In place of calculations or measurements, all entries below give a machine-learned model's estimate of what the named method would yield. Some random noise has been added.

Based on surrogate DFT-HSE06, the association energy (neutral pair from neutral constituents, positive = bound) for the complex formed by arsenic incorporated on the zirconium sublattice and zinc incorporated on the zirconium sublattice in monoclinic ZrO2 is estimated at about 4.54 eV.
The surrogate DFT-HSE06 data give the binding energy (neutral defects, isolated defects minus complex) for Cd at the In position paired with As at the O position (Cd_{In}–As_{O}) in bixbyite indium(III) oxide as 1.0 eV.
For the E_bind for neutral pair from neutral constituents (positive = bound) of Pd on Mo's site next to interstitial Sc in 2H-MoS2 (P63/mmc), surrogate DFT-HSE06 yields 2.1 eV.
The surrogate DFT-HSE06 data give the binding energy (positive if they attract) (between neutral defects) for the Br–Pd complex (Br$_\text{O}$–Pd$_\text{i}$) in o-HfO$_2$ (Pca2$_1$, no. 29) as about 0.2 eV.
If you need the Eb (neutral defects, isolated defects minus complex) for the complex formed by substitutional Bi on the O site and the Zr interstitial (Bi_O–Zr_i) in alpha-Al2O3, surrogate DFT-HSE06 gives 5.5 eV.
The value we adopt for the surrogate DFT-HSE06 binding energy (positive if they attract) (between neutral defects) of F on As's site next to Ti on Al's site in zinc-blende AlAs (F-43m) is about 0.49 eV.
This section concerns Fe_Sn-Liᵢ in tetragonal tin monoxide, whose pair binding energy for neutral defects (positive = bound) in surrogate DFT-HSE06 is 1.3 eV.
In surrogate DFT-HSE06, the Eb (positive if bound) for neutral defects associated with the (H_i + Hf_Ge) complex in α-quartz germania is about 1.4 eV.
In surrogate DFT-HSE06, the pairing energy (energy cost of separating the pair) for neutral defects associated with a W interstitial defect adjacent to a Na interstitial defect in rutile SnO2 (P42/mnm, No. 136) is 0.1 eV.
